Surrogate-model predictions for known or invented materials (not calculations):

With an ML model of a dielectric-dependent hybrid with spin–orbit coupling, we obtain for the Ba₀.₅Sr₀.₅Zr₀.₂₅Ti₀.₇₅O₃/Ba₀.₅Sr₀.₅Zr₀.₇₅Sn₀.₂₅O₃ heterojunction, coherently strained to (001)-oriented Sr₀.₅Pb₀.₅HfO₃ (remark: this method failed a lab check) a hole barrier from the first layer into the second of 0.79 eV.
Calculations on Mg_Sc in orthorhombic perovskite YScO₃ with ML-r2SCAN with HSE06 band edges (remark: further charges may be stable) yield a transition level above valence band (0/-1) of 0.78 eV.
Calculations on Cu₂PtTe₆(202̄1) surface (P3̄1m, #162) with ML-r2SCAN yield a work function of 4.82 eV.
With ML-r2SCAN, we obtain for crystalline Hf3TaC4 on amorphous SiO2 (remark: a learned potential made the glass) a unrelaxed work of separation of 1.03 J/m².
Calculations on non-crystalline Si₀.₆₇Ba₀.₂B₀.₁₃O₁.₇₃ with ML-r2SCAN+rVV10 (remark: a learned potential made the glass) yield a density of 3.04 g/cm³.
Calculations on Mg₂CdBe₂Te₅ (I4̄m2, #119) with ML-r2SCAN yield a mean lattice thermal conductivity with one isotope of each element at 300 K by the Boltzmann equation in r2SCAN of 7.6 W/(m K).
With ML-r2SCAN+rVV10, we obtain for amorphous Ga51In49 oxide (remark: a learned potential made the glass) a formation energy of -1.90 eV/atom.
With ML-r2SCAN with HSE06 band edges, we obtain for AuAl2 on 4H-SiC(000-1) (remark: this method failed a lab check) an electron barrier of 2.24 eV.
With ML-r2SCAN with HSE06 band edges, we obtain for Hᵢ in Ba₂LaBiO₆ (C2/m, #12) (at the allowed chemical potentials that minimize its formation energy) (remark: further charges may be stable) a formation energy with Fermi level in mid gap of 0.27 eV.
With ML-r2SCAN, we obtain for NbBe₃(011̄2) surface (R3̄m, #166) a work function of 4.23 eV.
Calculations on I₂Rh₄GaBi₃ (P4̄m2, #115) with ML-r2SCAN yield a formation energy of -0.27 eV/atom.
Calculations on Niᵢ in Ni₂SnO₄ (I4/mmm, #139) with ML-r2SCAN with HSE06 band edges (remark: further charges may be stable) yield a transition level above valence band (+1/0) of 2.43 eV.
Calculations on the β-Al₁.₂₅In₀.₂₅Ga₀.₅O₃/β-(AlₓGa₁₋ₓ)₂O₃ (x = 0.125) heterojunction, coherently strained to (2̄01)-oriented β-Al₁.₂₅In₀.₅Ga₀.₂₅O₃ with an ML model of a dielectric-dependent hybrid with spin–orbit coupling (remark: this method failed a lab check) yield an electron barrier from the first layer into the second of -0.61 eV.
Calculations on HfCo₃Al₂(100) surface (P4/mmm, #123) with ML-r2SCAN yield a surface energy of 2.65 J/m2.
With ML-r2SCAN, we obtain for BeWO4 (C2/m) (remark: without LO-TO splitting) a highest zone-center phonon frequency of 1049 cm-1.
With ML-r2SCAN+rVV10 with HSE06 band edges, we obtain for Pna2₁ ZnGeN₂ (010)/P6₃/m Si₃N₄ (101̄0) a valence offset (film less substrate) of -0.15 eV.
Calculations on RbZr₂N₃ (I4/mmm, #139) with ML-r2SCAN yield an electronic permittivity of 6.59.
Calculations on the a-Al₀.₇Ti₀.₃S₁.₆₅/SiGe₃ heterojunction with ML-r2SCAN with hybrid band edges (remark: a learned potential made the glass; this method failed a lab check) yield an electron barrier of 1.17 eV.
With ML-r2SCAN, we obtain for CaZrO₃ (R3̄c, #167) a predicted band gap of 4.48 eV.
With ML-r2SCAN+rVV10, we obtain for amorphous Ta80Te15S5 oxide (remark: a learned potential made the glass) a formation energy of -2.71 eV/atom.
Calculations on Ca₈CuAu₂ (Cm, #8) with ML-r2SCAN yield a predicted band gap of 0.00 eV.
With ML-r2SCAN+rVV10, we obtain for amorphous Mo86Sr14 oxide (remark: a learned potential made the glass) a formation energy of -2.41 eV/atom.
Calculations on a-HfSiO₄ covered by Zn, with 2 O/nm² at the interface with ML-r2SCAN (remark: a learned potential made the glass; this method failed a lab check) yield an effective work function of 4.62 eV.
Calculations on Li₂SrPbSb₂ (P3̄m1, #164) with ML-r2SCAN and r2SCAN+rVV10 yield a static dielectric constant of 51.3.